Approximate values from a learned model (not calculations).

ML-r²SCAN run on Si–Ta–O–N glass (25.6 at.% Si, 10 at.% Ta, 41.3 at.% O and 23.2 at.% N) (remark: a learned potential made the glass) finished: ΔE_form = -2.13 eV per atom
ML-HSE06 run on Gd3CuSiS7 (space group Pnma), F on S's site (remark: further charges may be stable) finished: (+/0) level relative to the valence band maximum = 2.57 eV
ML-r²SCAN run on Mo2O5Si (space group P21/c, no. 14) finished: mh* = 7.4 m0
ML-r2SCAN+rVV10 with HSE06 band edges run on InAl4Sb5 (indium aluminum antimonide) (space group P21, no. 4), Sb_Al defect (remark: further charges may be stable) finished: (+/0) level relative to the valence band maximum = 0.80 eV